Estimates for ideal, clean interfaces

We ran estimated r²SCAN+rVV10 on rhombohedral RbLuSe2(0001) covered by monoclinic Ni3Sn4(20-1) (remark: this method failed a lab check: work of separation) and found that its work of separation is 0.47 J/m². When cubic ScPt3(111) covered by bcc Nb(110) is calculated with estimated r²SCAN+rVV10, the work of separation is 4.5 J/m². When Im-3m Mo(110) on F-43m CuI(110) is calculated with estimated r²SCAN+rVV10 (remark: this method failed a lab check: work of separation), the work of separation is 1.6 J/m². When C2/m TaAs2(10-1) on P213 PdGa(100) is calculated with estimated r²SCAN+rVV10, the work of separation is 1.47 J/m². We ran estimated r²SCAN+rVV10 on hexagonal Mo2GaC(0001) covered by hcp Er(10-11) and found that its work of separation is 3.9 J/m². When cubic YPd3(100) covered by tetragonal BaNb4O6(001) is calculated with estimated r²SCAN+rVV10, the work of separation is 2.41 J/m². We ran estimated r²SCAN+rVV10 on hexagonal SrIn2P2(0001) covered by B20 PdGa(100) (remark: this method failed a lab check: work of separation) and found that its work of separation is 1.98 J/m². When Fd-3m YIr2(100) on P-6m2 NbN(10-11) is calculated with estimated r²SCAN+rVV10, the work of separation is 3.64 J/m². We ran estimated r²SCAN+rVV10 on bcc K(111) covered by fluorite-type NiSi2(111) and found that its work of separation is 1.06 J/m². We ran estimated r²SCAN+rVV10 on orthorhombic Ag3Sn(100) covered by bcc Nb(110) and found that its work of separation is 3.16 J/m². When Fd-3m ZnGa2O4(100) on Pa-3 RuS2(100) is calculated with estimated r²SCAN+rVV10, the work of separation is 1.58 J/m². When orthorhombic RuGa2(001) covered by bcc V(110) is calculated with estimated r²SCAN+rVV10 (remark: this method failed a lab check: work of separation), the work of separation is 4.57 J/m². When cubic Nb3Ge(111) covered by cubic Ir(111) is calculated with estimated r²SCAN+rVV10, the work of separation is 4.72 J/m². When CsCl-type TlCl(110) covered by tetragonal WSi2(001) is calculated with estimated r²SCAN+rVV10 (remark: this method failed a lab check: work of separation), the work of separation is 0.74 J/m². We ran estimated r²SCAN+rVV10 on cubic LaZn(110) covered by cubic Ir(111) and found that its work of separation is 4 J/m². We ran estimated r²SCAN+rVV10 on β-Mg2V2O7(001) covered by WC-type ZrTe(10-10) (remark: this method failed a lab check: work of separation) and found that its work of separation is 0.37 J/m².